Approximate values from a learned model (not calculations).

KPd2Se3 (F222); ML-HSE06; electronic part of the relative permittivity (εel) 8.6
Tl2MoSe4 (I-42m); ML-HSEsol; electronic part of the relative permittivity (εel) 8.2
Hg3BeS4 (I-42m); ML-r2SCAN; electronic part of the relative permittivity (εel) 7.96
Ba12Sr4Ti15GeO48 (Cm); ML-r2SCAN and PBEsol+U; electronic part of the relative permittivity (εel) 5.76